Output of a DFT surrogate for known or invented materials (not calculations).

ML-HSE06 predicts that the (101) surface plane of monoclinic Sr4SeTe3 (#12) (from the bulk band edges) has an E_vac − E_CBM of 2.43 eV. ML-HSE06 predicts that the (100) surface plane of orthorhombic BiNbO4 (bismuth orthoniobate) (#30) (from the bulk band edges) has an E_vac − E_CBM of 3.12 eV. ML-HSE06 gives the (112) surface of Cd2SO (P-4m2) (from the bulk band edges) an E_vac − E_CBM of 5.18 eV. ML-HSE06 predicts that the (100) surface plane of cubic Bi12PbO20 (#197) (from the bulk band edges) has an E_vac − E_CBM of 2.88 eV. ML-r2SCAN predicts that the (100) surface plane of alpha-BaCu2S2 (from the bulk band edges) has an E_vac − E_CBM of 1.98 eV. ML-r²SCAN+rVV10 gives the (001) surface plane of monoclinic TiSeS2 (#11) (from the bulk band edges) an E_vac − E_CBM of 4.95 eV. ML-r2SCAN predicts that the (10-4) surface plane of triclinic Cs2W2O7 (cesium ditungstate) (#2) (from the bulk band edges) has an E_vac − E_CBM of 2.12 eV. ML-r²SCAN+U gives the (001) surface of KCoF4 (P21/c) (from the bulk band edges) an E_vac − E_CBM of 5.59 eV. ML-r2SCAN gives the (001) surface plane of triclinic CuV2O5 (#2) (from the bulk band edges) an E_vac − E_CBM of 5.26 eV. ML-r²SCAN+U+rVV10 gives the (10-11) surface plane of rhombohedral MgCl2 (magnesium dichloride) (#166) (from the bulk band edges) an E_vac − E_CBM of 2.39 eV. ML-HSE06 gives the (01-12) surface plane of rhombohedral CaZr(GaO3)2 (#148) (from the bulk band edges) an E_vac − E_CBM of 1.67 eV. ML-r²SCAN+rVV10 predicts that the (11-1) surface of TlSbSe2 (P21/c) (from the bulk band edges) has an E_vac − E_CBM of 3.82 eV.